Estimates, from a fitted model

# ML-estimated energy gap [eV]; ML-estimated Debye characteristic temperature [K]; ML-estimated mean atomic volume [Å^3]; ML-estimated thermal conductivity [W/(m K)]
HgSc2Se4, 1.01 197 24.9 1.34
O4Sb0.05ScV0.95, 3.42 496 11.88 5.8
ZrS0.55Se1.45, 1.24 230 24.4 5.3
MnRuCuO6 (P42nm), 0.40 509 10.13 5.8
Rb2Cd0.34Ba0.66SnTe4, 1.37 132 38.3 0.459
RbZn(BO2)3, 5.32 341 13.12 2.79
NaSb9Te14, 0.39 167 32.0 0.79
Sr7Ta2Cu9As2O26, 2.16 382 13.48 1.75
ScRbSe2, 2.40 251 27.2 1.99
RuFe8S8, 0.48 339 15.28 3.07
K2GeW3F24, 5.45 207 14.80 1.07
SnBi3.3Sb0.7Te7 (#164), 0.21 153 33.0 0.67
Cd3BAsO7, 3.51 331 12.43 2.88
HNb3(BO3)4, 2.08 557 10.20 5.0
Ba0.15Pb0.85SeO4, 4.30 243 14.97 1.04
Al2GeO4, 4.57 518 12.28 4.31
ScSBr, 3.07 240 25.3 3.97
LuTlS2 (#166), 1.96 205 24.8 1.42
BaScBO4, 5.52 422 13.07 3.22
Eu2Mo3H2Ti2O17, 3.03 361 13.18 1.98
Cs3Sm(AsS4)2, 2.35 164 31.2 0.70
GaS0.14Se0.86, 2.16 218 23.8 8.8
Cs2AgBi0.93Sb0.07Br6, 2.14 137 36.2 0.351
AgTa3S2O12, 3.52 319 13.77 1.80
Zn0.96Cu0.04O, 3.18 416 11.92 19.4
CsPbBr2.8Cl0.2, 2.38 122 38.6 0.250
Be4AgSbO7, 3.83 629 9.39 4.41
LaN5C3, 4.41 377 13.36 4.72
S1.4O0.6, 2.86 194 22.1 3.00
CsIrW2O8, 2.09 239 16.12 2.56
Sr2CdCu2Se2O2, 1.94 246 17.78 1.71
TaZnCl2, 1.47 206 21.0 4.14